Surrogate-model predictions for possibly hypothetical materials (not simulated directly):

[ML-r²SCAN+rVV10 with HSE06 band edges] cubic SrTiO₃(110)/tetragonal LaOBr(001) heterojunction: valence offset (film less substrate) = 0.56 eV
[ML-r²SCAN+rVV10 with HSE06 band edges] Fm-3m Cs2TeBr6(100) on P42/mmc PtS(110), fit 3: valence offset (film less substrate) = -1.32 eV
[ML-r²SCAN+rVV10 with HSE06 band edges] orthorhombic Rb₂P₃(001)/cubic Rb₃AuO(100) heterojunction: valence offset (film less substrate) = 0.55 eV
[ML-r²SCAN+rVV10 with HSE06 band edges] Ia-3 Gd2O3(110) on F-43m YPtSb(110) (remark: 4f levels left out): valence offset (film less substrate) = -3.82 eV
[ML-r²SCAN+rVV10 with HSE06 band edges] cubic Xe(111)/cubic ZnSe(110) heterojunction: valence offset (film less substrate) = -2.02 eV
[ML-r²SCAN+rVV10 with HSE06 band edges] P-4m2 AlGaAs2(100) [zincblende (110)] on P-3m1 CaMg2N2(0001), fit 2: valence offset (film less substrate) = 0.11 eV
[ML-r²SCAN+rVV10 with HSE06 band edges] B1 LiF(100)/tetragonal CuGaS₂(101) heterojunction: valence offset (film less substrate) = -4.58 eV
[ML-r²SCAN+rVV10 with HSE06 band edges] P-6m2 GaSe(0001) on R-3m Cs2O(0001): valence offset (film less substrate) = -1.00 eV
[ML-r²SCAN+rVV10 with HSE06 band edges] cubic NaF(100)/monoclinic Cu₂SiSe₃(010) heterojunction: valence offset (film less substrate) = -4.54 eV
[ML-r²SCAN+rVV10 with HSE06 band edges] cubic GaN(100)/orthorhombic SrBi₂Ta₂O₉(100) heterojunction: valence offset (film less substrate) = 0.70 eV
[ML-r²SCAN+rVV10 with HSE06 band edges] Pnma LaFeO3(100) on P3221 SiO2(01-11): valence offset (film less substrate) = 2.05 eV
[ML-r²SCAN+rVV10 with HSE06 band edges] orthorhombic Sr₃P₄(010)/monoclinic Ga₂Se₃(010) heterojunction, coincidence cell 2: valence offset (film less substrate) = 0.65 eV